Machine-learning estimates, not calculations

ML-predicted r2SCAN+rVV10 predicts that δ-Ni2Si (101) with a hexagonal WN (10-10) overlayer has a work of separation of 1.86 J/m². ML-predicted r2SCAN+rVV10 predicts that rock-salt KH (110) with a tetragonal ZnSnP2 (110) overlayer has a work of separation of 1.25 J/m². ML-predicted r2SCAN+rVV10 gives R32 Ni3Se2(10-11) on P63/mmc Hf(10-11) a work of separation of 3.42 J/m². ML-predicted r2SCAN+rVV10 gives tetragonal MnAl (001) with a tetragonal TiAlN2 (110) [rock salt (100)] overlayer a work of separation of 2.28 J/m². ML-predicted r2SCAN+rVV10 gives orthorhombic SrSnO3 (010) with a tetragonal AlGaAs2 (100) [zincblende (110)] overlayer a work of separation of 1.87 J/m². ML-predicted r2SCAN+rVV10 gives hexagonal Zr5Ge3 (10-10) with an antifluorite Ir2P (100) overlayer a work of separation of 5.42 J/m². ML-predicted r2SCAN+rVV10 predicts that cubic ScAl3 (110) with a rhombohedral Bi (0001) overlayer has a work of separation of 1.16 J/m². ML-predicted r2SCAN+rVV10 gives P63/mmc TaS2(0001) on Pm-3m Pd3Sn(100) a work of separation of 1.89 J/m². ML-predicted r2SCAN+rVV10 predicts that orthorhombic PtSi (011) with a hexagonal Ru2B3 (10-11) overlayer has a work of separation of 3.06 J/m². ML-predicted r2SCAN+rVV10 predicts that CuAu(101) on MgTiO3(0001) (ilmenite structure) (remark: this method failed a lab check: a work of adhesion's change between two substrates) has a work of separation of 0.81 J/m². ML-predicted r2SCAN+rVV10 predicts that orthorhombic IrSi (011) with a hexagonal Ti2InN (0001) overlayer has a work of separation of 4.79 J/m². ML-predicted r2SCAN+rVV10 predicts that cubic Cs2TeBr6 (111) with a rhombohedral HgIn (01-12) overlayer (remark: this method failed a lab check: work of separation) has a work of separation of 0.28 J/m². ML-predicted r2SCAN+rVV10 gives cubic RbHgF3 (100) with a L12 VIr3 (111) overlayer (remark: this method failed a lab check: work of separation) a work of separation of 2.13 J/m². ML-predicted r2SCAN+rVV10 gives cubic ScPt3 (111) with a hexagonal LaGa2 (0001) overlayer a work of separation of 3.18 J/m². ML-predicted r2SCAN+rVV10 predicts that tetragonal CuAu (101) with a hexagonal AuSn (10-11) overlayer has a work of separation of 1.87 J/m². ML-predicted r2SCAN+rVV10 predicts that cubic Mo3Ge (100) with a cubic LaSe (100) overlayer has a work of separation of 2.08 J/m². ML-predicted r2SCAN+rVV10 gives Pnma FeB(001) on Pm-3m ZrIr3(100) a work of separation of 5.35 J/m². ML-predicted r2SCAN+rVV10 gives cubic HoTl (100) with a cubic ScS (100) overlayer a work of separation of 1.87 J/m². ML-predicted r2SCAN+rVV10 predicts that R32 Ni3S2(10-11) on P63/mmc InGaO3(0001) (remark: this method failed a lab check: work of separation) has a work of separation of 0.65 J/m². ML-predicted r2SCAN+rVV10 gives hexagonal Nb3Se4 (10-10) with a hexagonal BaAg5 (11-21) overlayer a work of separation of 1.23 J/m². ML-predicted r2SCAN+rVV10 gives monoclinic TiS3 (001) with a tetragonal CuGaTe2 (110) overlayer a work of separation of 0.22 J/m². ML-predicted r2SCAN+rVV10 predicts that rhombohedral Ba2PCl (10-14) with a trigonal Pr2O3 (0001) overlayer has a work of separation of 0.79 J/m². ML-predicted r2SCAN+rVV10 predicts that orthorhombic Cs2Se3 (010) with an orthorhombic CrB (111) overlayer (remark: this method failed a lab check: work of separation) has a work of separation of 1.04 J/m². ML-predicted r2SCAN+rVV10 gives Pm-3m MgAu(110) on P63/mmc MoSe2(0001) (remark: this method failed a lab check: work of separation) a work of separation of 0.62 J/m².